Rough figures, taken from calculations and perturbed at random

{"formula": "diamond cubic Si", "case": "zinc–arsenic complex (Zn(Si)–As(Si))", "xc": "approximate DFT-HSE06", "binding energy Eb for As(Si)^{+1} + Zn(Si)^{0} -> (As(Si)–Zn(Si))^{+1} (positive = bound) [eV]": 1.04}
{"formula": "wurtzite GaN", "sg": "P63mc", "case": "Sc on Ga's site next to interstitial H", "xc": "approximate DFT-HSE06", "(+1/-1) charge transition level above the VBM [eV]": 2.76}
{"formula": "cubic Y2O3", "sg": "#206", "case": "oxygen–silicon complex (O(i)–Si(Y))", "xc": "approximate DFT-HSE06", "remark": "the host may rearrange around Si_Y–O_i(+3)", "(+3/+1) charge transition level above the VBM [eV]": 0.69}
{"formula": "ferroelectric orthorhombic HfO2", "case": "zirconium–silicon complex (Zr(Hf)–Si(Hf))", "xc": "approximate DFT-HSE06", "(0/-1) charge transition level above the VBM [eV]": 5.4}